Estimated by a model fitted to DFT

compound, functional, remark, work of separation [J/m²]
film of cubic ThN(100) on orthorhombic ZrGe2(001), surrogate r2SCAN+rVV10, -, 2.1
Pm-3n V3Si(100) on P4/mmm NbIr(101), surrogate r2SCAN+rVV10, -, 4.78
film of full-Heusler Co2FeAl(100) on hexagonal BaAgP(10-10), surrogate r2SCAN+rVV10, this method failed a lab check: work of separation, 2.26
I4/mcm Mo5Ge3(110) on Fd-3m LiGa(110), surrogate r2SCAN+rVV10, -, 2.46
film of hexagonal ZrNi3(10-10) on rhombohedral NaN3(11-20), surrogate r2SCAN+rVV10, this method failed a lab check: work of separation, 0.87
film of rhombohedral Ba3As2O8(01-12) on rhombohedral Ba3Nb2O8(01-12), surrogate r2SCAN+rVV10, -, 1.76
film of D03-ordered Fe3Al(100) on B1 HoAs(100), surrogate r2SCAN+rVV10, -, 2.79
film of cubic Sc3InN(110) on tetragonal CoPt(101), surrogate r2SCAN+rVV10, -, 2.91
film of hexagonal Nb3Te4(10-10) on cubic YB12(100), surrogate r2SCAN+rVV10, -, 1.72
film of trigonal HfTe2(0001) on cubic YPt3(111), surrogate r2SCAN+rVV10, -, 1.18
film of orthorhombic Pd2B(110) on wurtzite CuI(10-10), surrogate r2SCAN+rVV10, this method failed a lab check: work of separation, 1.25
film of B2 TbZn(111) on rhombohedral CdCl2(0001), surrogate r2SCAN+rVV10, this method failed a lab check: work of separation, 1.82
film of cubic MgAg(111) on cubic Rb2Te(111), surrogate r2SCAN+rVV10, this method failed a lab check: work of separation, 0.48
film of monoclinic Cu2GeS3(010) on orthorhombic LiB3O5(100), surrogate r2SCAN+rVV10, -, 0.76
film of CaF2-type NiSi2(111) on hexagonal LaGa2(0001), surrogate r2SCAN+rVV10, -, 2.61
film of CsCl-type YAg(110) on CsCl-type ErMg(100), surrogate r2SCAN+rVV10, -, 2.04